Values estimated by a neural network for known or invented materials (not first-principles results):

Task: estimate the ML-r2SCAN+rVV10 result for Tl (0001) deposited on PbWO$_4$ (101) (scheelite structure) (remark: this method failed a lab check).
Answer: work of separation 0.38 J m⁻²

Task: estimate the ML-r2SCAN+rVV10 result for Al3Sc(111) on Sr-ended SrHfO3(010) (orthorhombic perovskite structure) (remark: this method failed a lab check).
Answer: work of separation 1.03 J m⁻²

Task: estimate the ML-r2SCAN+rVV10 result for Re (0001) deposited on BaO-terminated BaZrO$_3$ (001) (cubic perovskite structure) (remark: this method failed a lab check).
Answer: work of separation 0.86 J m⁻²

Task: estimate the ML-r2SCAN+rVV10 result for Zr(0001) on Si2N2O(110) (sinoite structure) (remark: this method failed a lab check).
Answer: work of separation 2.85 J m⁻²

Task: estimate the ML-r2SCAN+rVV10 result for Be (0001) deposited on YF$_3$ (001) (β-YF3 structure) (remark: this method failed a lab check).
Answer: work of separation 0.58 J m⁻²

Q: What does ML-r2SCAN+rVV10 give for Ag (001) deposited on SiO$_2$ (001) (α-cristobalite structure) (remark: this method failed a lab check)?
A: The work of separation is 1.30 J m⁻².

Q: What does ML-r2SCAN+rVV10 give for Rh(001) on VC(001) (rock salt structure) (remark: this method failed a lab check)?
A: The work of separation is 3.85 J m⁻².

Task: estimate the ML-r2SCAN+rVV10 result for Ce (001) deposited on LiTaO$_3$ (10$\bar{1}$0) (lithium niobate structure) (remark: this method failed a lab check).
Answer: work of separation 1.79 J m⁻²

Task: estimate the ML-r2SCAN+rVV10 result for NiAl (110) deposited on Ga$_2$O$_3$ (010) (β-gallia structure) (remark: this method failed a lab check).
Answer: work of separation 2.10 J m⁻²

Task: estimate the ML-r2SCAN+rVV10 result for Mg (0001) deposited on Zr-terminated SrZrO$_3$ (101) (orthorhombic perovskite structure) (remark: this method failed a lab check).
Answer: work of separation 0.89 J m⁻²

Task: estimate the ML-r2SCAN+rVV10 result for Cd (0001) deposited on TiB (101) (FeB structure) (remark: this method failed a lab check).
Answer: work of separation 1.98 J m⁻²

Q: What does ML-r2SCAN+rVV10 give for TiAl(101) on SnO(001) (litharge structure) (remark: this method failed a lab check)?
A: The work of separation is 1.09 J m⁻².

Q: What does ML-r2SCAN+rVV10 give for Ca(111) on TaSi2(10−11) (C40 structure) (remark: this method failed a lab check)?
A: The work of separation is 2.24 J m⁻².

Q: What does ML-r2SCAN+rVV10 give for Mo (110) deposited on SrSnO$_3$ (001) (orthorhombic perovskite structure) (remark: this method failed a lab check)?
A: The work of separation is 3.14 J m⁻².

Task: estimate the ML-r2SCAN+rVV10 result for Li (110) deposited on KTaO$_3$ (110) (cubic perovskite structure) (remark: this method failed a lab check).
Answer: work of separation 1.50 J m⁻²

Q: What does ML-r2SCAN+rVV10 give for Sc(0001) on TiSi(210) (FeB structure) (remark: this method failed a lab check)?
A: The work of separation is 3.06 J m⁻².

Q: What does ML-r2SCAN+rVV10 give for Au(001) on WO3(001) (monoclinic tungsten trioxide structure) (remark: this method failed a lab check)?
A: The work of separation is 0.52 J m⁻².

Q: What does ML-r2SCAN+rVV10 give for Bi(0001) on NaTaO3(120) (orthorhombic perovskite structure) (remark: this method failed a lab check)?
A: The work of separation is 0.23 J m⁻².

Q: What does ML-r2SCAN+rVV10 give for Sn (100) deposited on TiSi$_2$ (010) (C54 structure) (remark: this method failed a lab check)?
A: The work of separation is 1.57 J m⁻².

Task: estimate the ML-r2SCAN+rVV10 result for W(110) on V-ended VB2(0001) (aluminium diboride structure) (remark: this method failed a lab check).
Answer: work of separation 6.18 J m⁻²

Q: What does ML-r2SCAN+rVV10 give for Pb (001) deposited on B-terminated W$_2$B (001) (CuAl2 structure) (remark: this method failed a lab check)?
A: The work of separation is 1.41 J m⁻².

Task: estimate the ML-r2SCAN+rVV10 result for Sn (100) deposited on YF$_3$ (010) (β-YF3 structure) (remark: this method failed a lab check).
Answer: work of separation 0.28 J m⁻²

Q: What does ML-r2SCAN+rVV10 give for TiAl (101) deposited on WSi$_2$ (001) (molybdenum disilicide structure) (remark: this method failed a lab check)?
A: The work of separation is 3.69 J m⁻².

Task: estimate the ML-r2SCAN+rVV10 result for Os (0001) deposited on KMgF$_3$ (110) (cubic perovskite structure) (remark: this method failed a lab check).
Answer: work of separation 0.62 J m⁻²